Machine-learning estimates (not calculations)

ML-DFT (r2SCAN) run on amorphous Si62Mg27Ti11 oxide (remark: a learned potential made the glass) finished: DC dielectric constant = 6.56